A fitted model's guesses for known or invented materials (not first-principles results):

[ML-r2SCAN] Pd6TaTi (P4/mmm): ΔHf = -0.50 eV/atom